compound, space group, system, functional, result
SrCoOTe, P63mc, -, ML-r2SCAN shifted to the HSE06 gap, refractive index at long wavelengths 2.34
tetragonal Y3Co2Au, P4/mmm, -, ML-r2SCAN, largest spin moment within a sphere 1.53 μB
Sc2HAsO, P3m1, -, ML-r2SCAN+D4, net magnetic moment 0.000 μB per atom
monoclinic La6AsP3I2, C2/m, -, ML-r2SCAN+rVV10, Poisson ratio 0.262
Pt6GeTe2S3, C2/m, -, ML-r2SCAN, density 11.0 g/cm³
monoclinic Ge8AlCu2, C2/m, -, ML-r2SCAN, lowest plasma frequency 2.01 eV
monoclinic Ac3Te4, C2/m, -, ML-r2SCAN+rVV10, reflectance (550 nm) 23.8 %
orthorhombic La9Zn5Ga7SbAu15, Amm2, -, ML-r2SCAN, permittivity at 633 nm (ε2) 21.0
orthorhombic CsLa3S5, Pnma, -, ML-r2SCAN+rVV10 shifted to the HSE06 gap, onset of direct absorption at 1 per μm 3.17 eV
monoclinic VAsF2, C2/m, -, ML-r2SCAN+U+rVV10, transverse sound speed 1.79 km/s
SrIrIn2Ga2, Pmma, -, ML-r2SCAN, wavelength (dip in reflectance) 542 nm
orthorhombic TiPd5Au6, Cmmm, -, ML-r2SCAN, elastic constant (C12) 143 GPa
orthorhombic YSnGa2, Cmcm, -, ML-r2SCAN, density 6.57 g/cm³
trigonal MgSe2O6F2, P-3, -, ML-r2SCAN+rVV10, hydrostatic bulk modulus 18 GPa
La2RuMg3Al4, P-4m2, -, ML-r2SCAN, mean interband ε2 from 800 to 2500 nm 40.0
rhombohedral KAcTeSe, R3m, at 300 K, ML-r2SCAN+rVV10, heat capacity weighted anharmonic linewidth percent of frequency 1.39
hexagonal Ba2SrInIrSeO9, P63mc, -, ML-r2SCAN, electron density of states mass 4.1 m_e
monoclinic Ta4Ti2Mn5NbRu3, Cm, -, ML-r2SCAN, permittivity at 633 nm (ε2) 37.8
trigonal Mn6V2Te3As3P, P-3m1, -, ML-r2SCAN, resistivity times mean free path along best axis 35.7 ×10⁻¹⁶ Ω m²
cubic Sc3ZnN, Pm-3m, -, ML-r2SCAN, Debye temperature 593 K
tetragonal Ca3La3Zn3In11Au18, P4mm, -, ML-r2SCAN, volume 21.7 Å³ per atom
monoclinic YCoO3, C2/c, -, ML-r2SCAN+U and HSE06, highest polar longitudinal frequency 707 cm-1
orthorhombic Zr2Ir5Al, Pbam, -, ML-r2SCAN, daylight through a 10 nm film 16.8 %
orthorhombic LaHfMnFe2B6, Cmcm, -, ML-r2SCAN, widest phonon gap 115 cm-1